* rhombohedral Ca2HgMoO6 (R3), at 300 K: ML-r2SCAN lattice thermal conductivity without isotope scattering 2.22 W m-1 K-1
* cubic manganese (Im-3m), Yb in dilute solid solution: ML-r2SCAN enthalpy of solution from the pure element 1.45 eV
* (0001) trigonal ScHf2P3 surface (P-3m1): an ML model of the study of adsorption in HSE06+D4 (starting from r2SCAN's structures) ΔE_ads of H (HSE06-D4) -1.15 eV
* monoclinic Ti17H21BrO (P21): ML-HSE06 estimated energy band gap 0.14 eV
* CsKTe (P4/nmm), (001) surface: ML-r2SCAN+rVV10 IP 3.20 eV
* Nb2CS2 contact to ML PbI2: ML-r2SCAN+rVV10 with HSE06 band edges (remark: this method failed a lab check) n-SBH 1.57 eV
* LiBr (110) [Fm-3m] on top of Si (100) [Fd-3m], fit 2: ML-r2SCAN+rVV10 (remark: this method failed a lab check) ideal work of separation 0.54 J m⁻²
* (001) tetragonal Li2IrAg surface (P4/mmm): an ML model of the study of adsorption in HSE06 (starting from r2SCAN's structures) HSE06 adsorption energy of CO -0.94 eV
* interface of In0.25Al0.75As0.3125P0.6875 with AlAsP (P fraction 0.125) grown on AlAs0.9375Sb0.0625(001): ML-HSE06+SOC (remark: this method failed a lab check) ΔEv (In0.25Al0.75As0.3125P0.6875 relative to AlAs0.875P0.125) -0.08 eV
* crystalline Nb3YN4 on amorphous HfSiO4: ML-r2SCAN (remark: a learned potential made the glass; this method failed a lab check) effective work function 3.89 eV
* cubic palladium (Fm-3m), Co in dilute solid solution: ML-r2SCAN enthalpy of solution from the pure element -0.13 eV
* largely disordered BaTi gate electrode on amorphous HfO2, interfacial oxygen 2 nm⁻²: ML-r2SCAN (remark: a learned potential made the glass) work of adhesion Wad for rigid separation 3.13 J m⁻²
* monoclinic Ba2UAs3 (C2/m), point defect H_i: ML-r2SCAN with HSE06 band edges (remark: further charges may be stable) acceptor level (0/-1) above Ev 0.94 eV
* SnSi3C4 (Pmn21), temperature: 300: ML-r2SCAN r2SCAN-BTE orientationally averaged lattice thermal conductivity at 300 K in the isotopically pure limit 124 W m-1 K-1
* trigonal Zn3SnC6S2F8 (P-3m1): ML-r2SCAN formation enthalpy -1.38 eV atom⁻¹
* V (110)/rutile-type RuO2 (101) interface: ML-r2SCAN+rVV10 (remark: this method failed a lab check) ideal work of separation 5.59 J m⁻²
* SrRuO3 (010) [Pnma] on top of ScSe (100) [Fm-3m]: ML-r2SCAN+rVV10 (remark: this method failed a lab check) ideal work of separation 4.27 J m⁻²
* trigonal GaSiAgS (P3m1): ML-r2SCAN+rVV10 valence-band hole effective mass 0.45 m_0
* CaPtGa2O5 (Pccn): ML-r2SCAN me* 0.50 m_0
* non-crystalline Ti0.79Si0.21O2: an ML model of a learned potential density ρ 3.77 g cm⁻³
* non-crystalline Al0.5Ta0.38Zr0.12O1.94: ML-r2SCAN (remark: a learned potential made the glass) static dielectric constant ε0 13.6
* BaTiO3 (010) [Amm2] covered by Pd (110) [Fm-3m]: ML-r2SCAN+rVV10 with HSE06 band edges (remark: this method failed a lab check) n-SBH 0.66 eV
* (100) xenotime-type lutetium arsenate surface: ML-r2SCAN IP 7.87 eV
* ScNi2Sn (Fm-3m), Ni and Sc on each other's sites, charge: 0: ML-r2SCAN total energy change on exchanging the positions of two nearby atoms 2.21 eV
* non-crystalline Ga9Sb15Te76: ML-r2SCAN+D3 (remark: a learned potential made the glass) estimated bandgap without tail states 0.90 eV
* Fddd InOF(100) on Pnma BaCu2Se2(101), fit 2: ML-r2SCAN+rVV10 with HSE06 band edges ΔEv (InOF relative to BaCu2Se2) -3.13 eV
* cubic Cs6MgBr8 (Fm-3m): ML-HSE06 estimated energy band gap 5.09 eV
* monoclinic Na2TcI4Br2 (P21): ML-r2SCAN+rVV10 estimated energy band gap 1.24 eV
* Al0.6875Ga0.3125Sb/Al0.9375Ga0.0625Sb on In0.6875Ga0.3125Sb(001): ML-HSE06+SOC (remark: this method failed a lab check) ΔEv (Al0.6875Ga0.3125Sb relative to Al0.9375Ga0.0625Sb) 0.12 eV
* hexagonal ZrTiMnAl3 (P63mc): ML-r2SCAN modulus of rigidity 91 GPa
* TaIr deposited on SiGe (001): ML-r2SCAN specific interface energy γi 0.69 J m⁻²
* β-Al1.5In0.5O3/β-Ga2O3 on β-In0.25Ga1.75O3(010): an ML model of a dielectric-dependent hybrid+SOC (remark: this method failed a lab check) ΔEv (β-Al1.5In0.5O3 relative to β-Ga2O3) -0.26 eV